* lithium iron neptunium sulfide Li2Fe2NpS4 [C2/m]: ML-r2SCAN shifted to the HSE06 gap theoretical maximum power conversion efficiency of a 0.5 μm thick solar cell from direct absorption 26.9 %
* ClO8PaSe2 [P-3m1]: ML-r2SCAN shifted to the HSE06 gap theoretical maximum power conversion efficiency of a 0.5 μm thick solar cell from direct absorption 0.3 %
* Ac2H2OSe [P-3m1]: ML-r2SCAN shifted to the HSE06 gap theoretical maximum power conversion efficiency of a 0.5 μm thick solar cell from direct absorption 0.4 %
* Al2N4SiZn [I-42m]: ML-r2SCAN+rVV10 shifted to the HSE06 gap theoretical maximum power conversion efficiency of a 0.5 μm thick solar cell from direct absorption 0.0 %
* strontium magnesium manganese fluoride SrMg3MnF10 [P-31m]: ML-r2SCAN+U shifted to the HSE06 gap theoretical maximum power conversion efficiency of a 0.5 μm thick solar cell from direct absorption 0.0 %
* Cl2O7Ta2Tl2 [C2/m]: ML-r2SCAN shifted to the HSE06 gap theoretical maximum power conversion efficiency of a 0.5 μm thick solar cell from direct absorption 1.3 %
* F5MoORb2 [I4mm]: ML-r2SCAN+U shifted to the HSE06 gap theoretical maximum power conversion efficiency of a 0.5 μm thick solar cell from direct absorption 0.0 %
* CeGeNaTe3 [Cmcm]: ML-r2SCAN+rVV10 shifted to the HSE06 gap theoretical maximum power conversion efficiency of a 0.5 μm thick solar cell from direct absorption 23.6 %